Machine-learning estimates, not calculations

Formula, Method, Remark, Work of separation [J m-2]
RbHoS2(0001) (R-3m)/La2O3(0001) (P-3m1), ML-estimated r2SCAN+rVV10, -, 0.22
Be(0001) (P6_3/mmc)/CaMg2Sb2(0001) (P-3m1), ML-estimated r2SCAN+rVV10, this method failed a lab check: work of separation, 0.99
IrO2(110) (P4_2/mnm)/InGaSb2(001) (P-4m2) [zincblende (100)], ML-estimated r2SCAN+rVV10, this method failed a lab check: work of separation, 1.77
Ag(100) (Fm-3m)/CuCl(110) (F-43m), ML-estimated r2SCAN+rVV10, this method failed a lab check: work of separation, 0.87
Pnma Co2Si(100) on I4/mmm SrGa4(103), ML-estimated r2SCAN+rVV10, -, 3.16
TaIrTe4(001) (Pmn2_1)/Co(100) (Fm-3m), ML-estimated r2SCAN+rVV10, -, 1.42
Cu(111) (Fm-3m)/CaBr2(010) (Pnnm), ML-estimated r2SCAN+rVV10, this method failed a lab check: work of separation, 0.48
YPo(100) (Fm-3m)/NiSb(10-10) (P6_3/mmc), ML-estimated r2SCAN+rVV10, -, 1.38
ZrRu(100) (Pm-3m)/GaO2H(100) (Pnma), ML-estimated r2SCAN+rVV10, this method failed a lab check: work of separation, 2.68
RbF(100) (Fm-3m)/Cu3VSe4(100) (P-43m), ML-estimated r2SCAN+rVV10, -, 0.6
Zr(0001) deposited on ThO2(111), ML-estimated r2SCAN+rVV10, this method failed a lab check: a work of adhesion's change between two substrates, 1.66
Al(001) deposited on SrMoO3(110), ML-estimated r2SCAN+rVV10, "this method has passed no lab check, and failed one on pairs that react", 1.96
Fe3Al(111) (Fm-3m)/Ti3SiC2(0001) (P6_3/mmc), ML-estimated r2SCAN+rVV10, -, 4.76
P63/mmc Ta2AlC(0001) on P63mc CdS(0001)B, ML-estimated r2SCAN+rVV10, this method failed a lab check: work of separation, 3.61
Ni3Si(110) (Pm-3m)/CaMg2N2(10-11) (P-3m1), ML-estimated r2SCAN+rVV10, this method failed a lab check: work of separation, 2.4
Hf5Si3(0001) (P6_3/mcm)/Tc(0001) (P6_3/mmc), ML-estimated r2SCAN+rVV10, -, 4.56